Approximate values: calculated results with some random noise added.

Our approximate r2SCAN estimate of the impurity energy at the interface relative to the Si interior for C in place of Ge or Si at the interface of Si0.5Ge0.5 on Si(001) (0.84×10¹⁴ per cm²) (remark: the alloy is an ordered stand-in) is about 0.00 eV.
For the C-doped Cu Σ9(114) grain boundary (interstitial positions 1 and 2 both occupied), the approximate r2SCAN segregation energy normalised per defect is -0.31 eV.
For Na migration by the interstitial mechanism in LiTaO3 (R3c, rhombohedral, charge +1), the 3D migration barrier at the approximate r2SCAN level of theory is 2.6 eV.
In the approximate r²SCAN+rVV10 description of an erbium(0001)/indium tantalate (010) junction (remark: this method failed a lab check: work of separation), the work of separation W_sep is about 3.84 J/m2.
Approximate r²SCAN (VASP, relaxed, spin orbit: False) | sample 4 of the Si/amorphous Ti0.62Si0.38 junction with Si replaced by Sn at site 7 of the film (neighbour shell of 7 Ti and 2 Si) | n-SBH change | -0.2 eV
Within approximate HSE06, the donor level (+1/0) above E_v for lanthanum incorporated on the hafnium sublattice paired with niobium incorporated on the hafnium sublattice in baddeleyite-type hafnium oxide comes to about 0.90 eV.
For the impurity segregation energy (interface minus bulk In0.5Ga0.5As) of O_As or O_P at the In0.5Ga0.5As/InP(001) interface (1.43×10¹⁴ cm⁻²), approximate HSE06 yields about -0.2 eV.
The upper bound to the energy barrier for migration in three dimensions for interstitial nickel diffusion in yttrium fluoride (Pnma, orthorhombic, q = +2, unpaired electrons: 2), according to approximate r2SCAN, is 2.28 eV.
This section concerns silicon incorporated on the hafnium sublattice paired with silicon incorporated on the hafnium sublattice in hafnium oxide (Pca21), whose binding energy (positive if bound) for neutral pair from neutral constituents in approximate HSE06 is about 1.5 eV.
We consider silver incorporated on the cadmium sublattice paired with a vacant cadmium site in cadmium telluride (remark: Ag_Cd–v_Cd can rearrange into a lower defect), for which the approximate HSE06 binding energy (positive if bound) for neutral pair from neutral constituents is 0.43 eV.
For a system consisting of the InAlAs (In content 43.75%)/AlAsP (P content 50%) heterojunction grown on GaAs(110), the approximate HSE06+SOC valence band lineup (In0.4375Al0.5625As measured from AlAs0.5P0.5) is about 0.71 eV.
The acceptor level (0/−1) below E_c for a vacancy of Ca next to a vacancy of F in CaF2 (Fm-3m), according to approximate HSE06, is 8.39 eV.
